Machine-learning estimates, not calculations

ML-estimated r2SCAN+rVV10 gives Pm-3m TaIr3(110) on Fd-3m LaPt2(110) a work per unit area to separate the interface into two free surfaces of 4.63 J m⁻².
ML-estimated r2SCAN+rVV10 gives TiTe$_2$(0001) on top of MgCl$_2$(0001) (remark: this method failed a lab check: work of separation) a work per unit area to separate the interface into two free surfaces of 0.24 J m⁻².
ML-estimated r2SCAN+rVV10 predicts that Na(110) on top of Ir$_3$Ge$_7$(100) has a work per unit area to separate the interface into two free surfaces of 1.45 J m⁻².
ML-estimated r2SCAN+rVV10 gives the Co(0001)/MoN(0001) (δ-MoN structure) interface (remark: this method has passed no lab check, and failed one on pairs that react) a reversible work per unit area to separate the interface into two free surfaces of 3.57 J m⁻².
ML-estimated r2SCAN+rVV10 predicts that LaMg$_3$(110) on top of La$_2$TiO$_5$(001) (remark: this method failed a lab check: work of separation) has a work per unit area to separate the interface into two free surfaces of 1.41 J m⁻².
ML-estimated r2SCAN+rVV10 predicts that 1T'-MoTe$_2$(001) on top of KSnAs(10-10) (remark: this method failed a lab check: work of separation) has a work per unit area to separate the interface into two free surfaces of 0.45 J m⁻².
ML-estimated r2SCAN+rVV10 predicts that Pb(100) on top of SrHfO$_3$(010) (remark: this method failed a lab check: work of separation) has a work per unit area to separate the interface into two free surfaces of 0.61 J m⁻².
ML-estimated r2SCAN+rVV10 gives MgV$_2$O$_6$(001) on top of BeO(10-10) a work per unit area to separate the interface into two free surfaces of 1.11 J m⁻².
ML-estimated r2SCAN+rVV10 gives NbRu(101) on top of hexagonal MoTe$_2$(0001) (remark: this method failed a lab check: work of separation) a work per unit area to separate the interface into two free surfaces of 1.38 J m⁻².
ML-estimated r2SCAN+rVV10 predicts that CoF$_2$(100) on top of AgScO$_2$(01-12) has a work per unit area to separate the interface into two free surfaces of 1.02 J m⁻².
ML-estimated r2SCAN+rVV10 predicts that NdPt$_2$(100) on top of Ca(100) has a work per unit area to separate the interface into two free surfaces of 2.53 J m⁻².
ML-estimated r2SCAN+rVV10 predicts that LaNi$_2$(111) on top of RbLaSe$_2$(0001) (remark: this method failed a lab check: work of separation) has a work per unit area to separate the interface into two free surfaces of 0.46 J m⁻².